## B₈H₁₄I₂O₂ (Cmce, orthorhombic)
ML-r2SCAN+rVV10 results
electron band mass: 2.03 m₀

## Ca3Be3Cr2O12 (P-1)
ML-r²SCAN results
electron band mass: 14.3 m₀

## Tl₂Zn(SeO₃)₂ (R3̄m, rhombohedral)
ML-r²SCAN results
electron band mass: 0.69 m₀

## C10H18Si2O7 (Pc)
ML-r2SCAN+rVV10 results
electron band mass: 5.9 m₀

## CaCrGeO₆ (P312, trigonal)
ML-r²SCAN results
electron band mass: 2.08 m₀

## K₄V₂O₇ (P3̄m1, trigonal)
ML-r²SCAN results
electron band mass: 5.5 m₀

## Sr₂MgS₃ (P3̄m1, trigonal)
ML-r2SCAN+rVV10 results
electron band mass: 0.48 m₀

## ordered Ba₁.₅Ca₀.₅Ge (Ibam, orthorhombic)
ML-r²SCAN results
electron band mass: 0.259 m₀

## SrAlGa3As4 (I-42d)
ML-r²SCAN results
electron band mass: 0.29 m₀

## Cs₃Tl₃SnBr₈ (R3̄m, rhombohedral)
ML-r2SCAN+rVV10 results
electron band mass: 0.64 m₀

## BaSrMgSbAs (Cmc2₁, orthorhombic)
ML-r2SCAN+rVV10 results
electron band mass: 0.36 m₀

## Ba₂GdSbO₆ (P1̄, triclinic)
ML-r²SCAN results
electron band mass: 0.52 m₀